Machine-learning estimates for materials that may not exist

ML-r²SCAN run on melt-quenched amorphous Y2O3-SiO2-Ta2O5 (31.7 mol% Y2O3 and 6.2 mol% Ta2O5, balance SiO2) (remark: a learned potential made the glass) finished: formation energy per atom = -3.34 eV atom⁻¹
ML-r2SCAN with HSE06 band edges run on diamond(001)–Ni2In3 interface (remark: this method failed a lab check) finished: Schottky barrier Φn = 4.44 eV
ML-r²SCAN run on VMg2O3N in No. 63 finished: B0 = 161 GPa
ML-HSE06 with spin-orbit coupling where it matters, over all directions run on Cs2ZnZrSe4 in No. 70, carriers: electrons finished: me* = 1.46 mₑ
ML-r2SCAN+rVV10 run on film of TiRu(100) (Pm-3m) on Cu(100) (Fm-3m), fit 3 (remark: this method failed a lab check) finished: work per unit area to separate the interface into two free surfaces = 3.78 J/m2
ML-r2SCAN+rVV10 with HSE06 band edges run on ScB12(100) (Fm-3m)/ZrO2(100) (P4_2/nmc) (remark: this method failed a lab check) finished: Schottky barrier Φn = 1.55 eV
ML-r2SCAN with hybrid band edges, after melting in r2SCAN run on amorphous Hf0.6Al0.4O1.8 deposited on GaSb (remark: this method failed a lab check) finished: conduction-band offset ΔEc (insulator minus the semiconductor) = 2.47 eV
ML-r2SCAN+rVV10 run on amorphous Mo66Ba34 oxide (remark: a learned potential made the glass) finished: E = 37.3 GPa
ML-r2SCAN+rVV10 run on CsTeSe3 in No. 14 finished: lattice contribution to the thermal conductivity at 300 K (directional average, single isotope per element, r2SCAN + BTE) = 0.49 W/mK
ML-r²SCAN run on InBa2Te4 in No. 121 finished: room-temperature resistivity = 71 μΩ cm
ML-r²SCAN run on LaBiCu2O2S2 in No. 99 finished: static relative permittivity = 45.4
ML-r²SCAN run on crystalline Ti3NbN4 on amorphous HfSiO4 with 2 O/nm² between them (remark: a learned potential made the glass; this method failed a lab check) finished: Φm,eff = 4.70 eV
ML-r2SCAN with HSE06 band edges run on GaSb(001)–TaNi2Ga interface (remark: this method failed a lab check) finished: Schottky barrier Φn = 0.36 eV
ML-r2SCAN+rVV10 run on film of Co2MnSn(111) (Fm-3m) on ThTe(110) (Pm-3m) (remark: this method failed a lab check) finished: work per unit area to separate the interface into two free surfaces = 3.27 J/m2
ML-r²SCAN run on AlGaN2(0001)–TiAl2 interface finished: interface energy per unit area = 0.22 J/m2
ML-r2SCAN with hybrid band edges run on amorphous Lu0.9Y0.1O1.5 deposited on 1L MoS2 (remark: a learned potential made the glass; this method failed a lab check) finished: conduction-band offset ΔEc (insulator minus the semiconductor) = 3.23 eV